Surrogate-model predictions

surrogate HSE06 predicts that S on the O sublattice in the first coordination shell of a single Be atom replacing Hf in baddeleyite-type HfO2 (remark: shallow levels aren't counted) has a transition level for +2/0 relative to the VBM of 2.52 eV.